Estimated by a model fitted to DFT

hexagonal La2O3, nearest-neighbor pair of a Fe_i interstitial and a Mn atom occupying a La site / ML-HSE06 / binding energy (positive if they attract) (Mn_La(-1) + Fe_i(+1) → Mn_La–Fe_i(0)): 1.05 eV
wurtzite AlN, Sc_Al substitutional defect immediately neighbouring As substituting for N / ML-predicted HSE06 / energy gain upon As_N(+2) + Sc_Al(0) → As_N–Sc_Al(+2): 0.4 eV
monoclinic ZrO2 [P21/c], Si atom occupying an O site next to a H atom at an interstitial site / ML-estimated HSE06 / neutral complex dissociation energy: 2.9 eV
wurtzite BeO [P63mc], complex of Cl in place of one O atom and a Li interstitial / ML-predicted HSE06 / binding energy evaluated at the valence band's top: -0.69 eV
wurtzite ZnO, sodium on the zinc site next to selenium on the oxygen site / surrogate HSE06 / equilibrium binding energy at the conduction band's bottom: -0.11 eV
monoclinic HfO2, first-neighbour pair formed by substitutional Nb on the Hf site and a single Ti atom replacing Hf / surrogate HSE06 (remark: shallow levels aren't counted) / 0/-1 ionization level above the VBM: 4 eV
α-Al2O3, nearest-neighbour pair of the Zr_Al substitutional defect and the Cu_i defect / ML-HSE06 (remark: shallow levels aren't counted) / thermodynamic charge transition level (+4/+3) from the valence band: 0.38 eV
Hf0.5Zr0.5O2 in hafnia's polar orthorhombic form, with Hf and Zr in alternate (001) planes, complex of substitutional Ga on the Zr sublattice and a Si_Hf substitution / ML-HSE06 / binding energy for Ga_Zr(0) + Si_Hf(+1) → Ga_Zr–Si_Hf(+1): 0.57 eV